Estimated by a model fitted to DFT

HfO2 (space group Pca21), Li atom at an interstitial site beside Sc on the Hf site
functional: estimated HSE06
binding energy (positive if they attract) (Sc_Hf(-1) + Li_i(-1) → Sc_Hf–Li_i(-2)): 0.1 eV

monoclinic Ga2O3, Mg atom occupying a Ga site beside C substituting for Ga
functional: ML-predicted HSE06
binding energy (positive if they attract) (C_Ga(+1) + Mg_Ga(0) → C_Ga–Mg_Ga(+1)): 0.91 eV

α-Al2O3, Zn replacing an Al atom beside Fe on the Al site
functional: ML-predicted HSE06
Fermi-level-dependent binding energy at the valence band's top: -0.31 eV

zinc-blende InP, selenium in place of one phosphorus atom beside a Ca_In substitution
functional: ML-estimated HSE06
binding energy (positive if they attract) (between neutral defects): 1.9 eV

diamond, As on C's site next to Sc on C's site
functional: ML-predicted HSE06
charge-conserving binding energy for As_C(+1) + Sc_C(0) → As_C–Sc_C(+1): 0.44 eV

HfZrO4 (space group Pc), Sc on Hf's site next to W on Zr's site, an ordered alloy
functional: estimated HSE06
binding energy (positive if they attract) (Sc_Hf(-1) + W_Zr(-3) → Sc_Hf–W_Zr(-4)): -0.27 eV

HfSiO4 (space group I41/amd), Nb on Si's site next to Zn on Hf's site
functional: ML-HSE06
binding energy with pair and constituents neutral: 4.62 eV

InGaZnO4 (space group P2/m), 1NN complex of a single O vacancy with substitutional La on the Ga site, an ordered alloy
functional: surrogate HSE06
charge-conserving binding energy for La_Ga(0) + v_O(+2) → La_Ga–v_O(+2): 0.64 eV

MgO (space group Fm-3m), nearest-neighbor pair of a Hf atom occupying a Mg site and Ba in place of one Mg atom
functional: estimated HSE06
equilibrium binding energy at the valence band's top: -0.63 eV

hexagonal La2O3, Na interstitial beside a N atom occupying an O site
functional: estimated HSE06
binding energy (positive if they attract) (N_O(0) + Na_i(+1) → N_O–Na_i(+1)): 0.03 eV

bixbyite In2O3, vacancy left by a missing O atom and a single Co interstitial on neighbouring sites
functional: surrogate HSE06
binding energy (positive if they attract) (v_O(+2) + Co_i(+1) → v_O–Co_i(+3)): -0.49 eV

α-quartz SiO2, C on Si's site next to Y on Si's site
functional: ML-estimated HSE06
binding energy (positive if they attract) (between neutral defects): 1.52 eV

α-SnO (space group P4/nmm), complex of Ti substituting for Sn and one Be atom in place of a host Sn atom at nearest-neighbour separation
functional: surrogate HSE06
binding energy (positive if they attract) (Be_Sn(-2) + Ti_Sn(0) → Be_Sn–Ti_Sn(-2)): -0.02 eV

zinc-blende GaP, F at a site normally held by P next to Ba substituting for Ga
functional: estimated HSE06
binding energy (positive if they attract) (between neutral defects): 2.72 eV

4H-SiC, Ge_C-Se_Si complex
functional: ML-predicted HSE06
binding energy (positive if they attract) (Ge_C(0) + Se_Si(+2) → Ge_C–Se_Si(+2)): 0.57 eV

rhombohedral LaAlO3 (space group R-3c), Sb substituting for Al paired with a vacant La site
functional: ML-HSE06
energy released by the reaction Sb_Al(+2) + v_La(-1) → Sb_Al–v_La(+1): 0.7 eV

wurtzite AlN (space group P63mc), substitutional Fe on the Al sublattice next to Sr at an Al site
functional: ML-HSE06
pair binding energy at total charge 0: 0.5 eV

silicon, C_Si-Mn_i complex
functional: ML-estimated HSE06
binding energy (Fermi level at the conduction band's bottom): 0.19 eV

wurtzite BeO (space group P63mc), N on the O site beside a F_O substitution
functional: ML-estimated HSE06
complex binding energy, F_O(+1) + N_O(+1) → F_O–N_O(+2): -0.54 eV

wurtzite ZnO (space group P63mc), C_O-Hf_Zn pair
functional: ML-HSE06
binding energy (positive if they attract) (between neutral defects): 1.97 eV

zinc-blende SiGe (space group F-43m), one O atom in place of a host Si atom and the P-on-Ge substitution side by side, an ordered alloy
functional: ML-HSE06
association energy for O_Si(-1) + P_Ge(+1) → O_Si–P_Ge(0): 1.29 eV

monoclinic ZrO2, empty O lattice site directly beside an extra Li atom between lattice sites
functional: ML-estimated HSE06
binding energy in the neutral charge state: 1.15 eV

fluorite CeO2, Sn substituting for Ce paired with the Sn-on-Ce substitution at nearest-neighbour distance
functional: ML-HSE06
fixed-charge binding energy (q = -2): 0.04 eV

rutile SnO2 (space group P42/mnm), nearest-neighbour pair of an extra K atom between lattice sites and substitutional As on the O site
functional: ML-estimated HSE06
binding energy in the neutral charge state: 1.27 eV